{"formula": "BaGeN2", "sg": "No. 14", "case": "(100) slab", "xc": "an ML model of the study of adsorption in HSE06+D4 (starting from r²SCAN's structures)", "ΔE_ads of O (HSE06-D4) [eV]": 1.50}
{"formula": "Ir7Sn2", "sg": "No. 164", "case": "(0001) slab", "xc": "an ML model of the study of adsorption in HSE06+D4 (starting from r²SCAN+rVV10's structures)", "ΔE_ads of H (HSE06-D4) [eV]": -0.60}